Properties predicted by machine learning for possibly hypothetical materials:

When Ca2LaNi9 (space group R-3m) is calculated with ML-r2SCAN, the estimated bandgap energy is 0.00 eV.
When SrZn2Al (space group Cmcm) is calculated with ML-r2SCAN, the estimated bandgap energy is 0.00 eV.
When Cs2IrOCl5 (space group Cmcm) is calculated with ML-r2SCAN, the estimated bandgap energy is 1.63 eV.
When SbPSeS2 (space group P21/c) is calculated with ML-r2SCAN, the estimated bandgap energy is 1.87 eV.
When In7FeGe7Au (space group P4/mmm) is calculated with ML-PBEsol, the estimated bandgap energy is 0.00 eV.
We ran ML-r2SCAN on IrMnRh6 (space group P-6m2) and found that its estimated bandgap energy is 0.00 eV.
When Sr4Er3Ni2Sb5O20 (space group P-1) is calculated with ML-r2SCAN (remark: 4f levels left out), the estimated bandgap energy is 1.21 eV.
We ran ML-r2SCAN on LaPd4Ga2 (space group Pma2) and found that its estimated bandgap energy is 0.00 eV.
We ran ML-r2SCAN+U on Sr2MnSnO6 (space group P4/mmm) and found that its estimated bandgap energy is 0.41 eV.
We ran ML-r2SCAN on Ti2Sn3 (space group P63/mmc) and found that its estimated bandgap energy is 0.00 eV.
When La2PtGa (space group Imma) is calculated with ML-r2SCAN, the estimated bandgap energy is 0.00 eV.
We ran ML-r2SCAN on Pd2Si3Te3 (space group P21212) and found that its estimated bandgap energy is 0.00 eV.
We ran ML-r2SCAN on Ba4Ga8Ge4Te3O21 (space group C2/c) and found that its estimated bandgap energy is 2.54 eV.
We ran ML-r2SCAN on Ag3BeF5 (space group Cm) and found that its estimated bandgap energy is 1.11 eV.
We ran ML-r2SCAN on Ho3Sc18AlV12C31 (space group Imm2) (remark: 4f levels left out) and found that its estimated bandgap energy is 0.00 eV.
When Eu14AlGe7Pd8 (space group Cmcm) is calculated with ML-r2SCAN+rVV10, the estimated bandgap energy is 0.00 eV.
We ran ML-r2SCAN on BaNi2Ge2 (space group Pnma) and found that its estimated bandgap energy is 0.00 eV.
When Cu5CoO4 (space group R-3m) is calculated with ML-r2SCAN, the estimated bandgap energy is 0.05 eV.
When YPdSi (space group P63/mmc) is calculated with ML-r2SCAN, the estimated bandgap energy is 0.00 eV.
When Si15BC16 (space group P3m1) is calculated with ML-r2SCAN, the estimated bandgap energy is 0.00 eV.
We ran ML-r2SCAN+rVV10 on Rb2HfI5F (space group I4mm) and found that its estimated bandgap energy is 2.22 eV.
We ran ML-r2SCAN on Mg11Ni2Mn7W10O40 (space group R-3m) and found that its estimated bandgap energy is 0.87 eV.
When Sc3SiN (space group Pm-3m) is calculated with ML-r2SCAN, the estimated bandgap energy is 0.00 eV.
When Ce6UPa2Tl6S18 (space group P-1) is calculated with ML-r2SCAN+rVV10, the estimated bandgap energy is 0.35 eV.
We ran ML-r2SCAN on MgNb3In2C2 (space group Pmm2) and found that its estimated bandgap energy is 0.00 eV.
When SrSn (space group Pnnm) is calculated with ML-r2SCAN+rVV10, the estimated bandgap energy is 0.00 eV.
We ran ML-r2SCAN on CoNi4Sn4Mo2 (space group Pmma) and found that its estimated bandgap energy is 0.00 eV.
We ran ML-r2SCAN on Ti3MnCo5Si2Ni (space group P4/mmm) and found that its estimated bandgap energy is 0.00 eV.
We ran ML-r2SCAN+rVV10 on CaTa3P2N2 (space group P-31m) and found that its estimated bandgap energy is 0.00 eV.
We ran ML-r2SCAN on MnNi2BiTeSe4 (space group P63/m) and found that its estimated bandgap energy is 0.00 eV.
We ran ML-r2SCAN+rVV10 on MnAl4PbSe8 (space group R3m) and found that its estimated bandgap energy is 0.43 eV.
When Ag7AlGe2 (space group I4/mmm) is calculated with ML-r2SCAN, the estimated bandgap energy is 0.00 eV.